Estimates, from a fitted model

# ML-estimated static dielectric constant ε_s; ML-estimated maximum zone-centre phonon frequency [wavenumbers]; ML-estimated forbidden gap [eV]; ML-estimated shear modulus G [GPa]; ML-estimated atomic volume [Å³ per atom]
Sm4Si2Se3O7 15.1 805 2.96 54 15.87
Ba2Lu2SeO4 16.7 652 3.43 42.0 19.53
CaLiAlO$_3$ 10.1 806 6.91 50 11.84
RbInP$_4$O$_{12}$ 6.0 1268 5.44 28.8 14.04
KTaSrO4 (P4322) 19.4 811 4.66 44.7 15.63
Ba2TbTaO6 (C2/m) 35.3 815 4.38 76 15.26
Sr$_3$EuTa$_3$O$_{12}$ 29.4 858 3.49 74 13.70
Ba$_{0.6}$Sr$_{0.4}$FeO$_{2.5}$ 19.9 689 2.05 55 14.05